# Learned estimates of DFT results for possibly hypothetical materials

Within ML-r²SCAN with HSE06 band edges, TiGa3 on Si(110), with segregated W (remark: this method failed a lab check) is found to have an electron barrier of 0.46 eV. the InₓGa₁₋ₓP (x = 0.8125)/InₓAl₁₋ₓP (x = 0.25) heterojunction on GaAs(001) was studied in ML-HSE06 + spin-orbit coupling (remark: this method failed a lab check), where its hole barrier from the first layer into the second equals 0.44 eV. Within ML-r²SCAN+rVV10 with HSE06 band edges, Mg (0001)/GaTe (20-1) (remark: this method failed a lab check) is found to have an electron barrier of 0.56 eV. Within ML-r2SCAN meta-GGA, NaSr₃Be₃Al₃O₉F₄ (R3m) is found to have an electronic permittivity of 2.56. Within ML-HSE06 + spin-orbit coupling, Al0.875Ga0.125N/In0.3125Al0.6875N on GaN(0001) (remark: this method failed a lab check) is found to have an electron barrier from the first layer into the second of -1.33 eV. A Li-on-Sr antisite in TaSr₂Li₃N₄ (Pnnm) was studied in ML-r²SCAN with HSE06 band edges (remark: further charges may be stable), where its transition level above valence band (+1/0) equals 0.16 eV. amorphous Pt84Ca16 oxynitride with 18% N was studied in ML-r2SCAN meta-GGA (remark: a learned potential made the glass), where its static dielectric constant equals 15.1. Within ML-DFT (PBEsol), Ta₄TiTe₂S₆ (P6₃/mmc) is found to have a shear modulus of 64 GPa. Sc₂Be₃As₄ (P-3m1) was studied in ML-HSE06 hybrid DFT (remark: without LO-TO splitting), where its highest zone-center phonon equals 501 cm⁻¹. CaMgBr₄ (P-1) was studied in ML-r²SCAN+rVV10, where its predicted band gap equals 4.92 eV. Within ML-r2SCAN meta-GGA, Sr₃Si₁₈Mo₆RuO₂ (P1) is found to have a formation energy of -0.57 eV per atom. Within ML-r²SCAN+rVV10, a-Ge₀.₃₈Sb₀.₁₄Se₀.₄₈ (remark: a learned potential made the glass) is found to have a Young's modulus of 28.2 GPa. amorphous Si80Y12Ti8 oxynitride with 21% N was studied in ML-HSE06 hybrid DFT (remark: a learned potential made the glass), where its predicted gap with tail states equals 3.63 eV. Within ML-r²SCAN+rVV10, Zr₅Ge₃ (0001) on a Si (100) substrate, fit 2 (remark: this method failed a lab check) is found to have a work of separation of 3.06 J/m². Ba2AuN (R-3m) was studied in ML-r²SCAN+rVV10, where its electron effective mass equals 0.29 electron masses. Within ML-HSE06 hybrid DFT, Mg₇Sr₂ (P-3m1) is found to have a predicted band gap of 0.00 eV.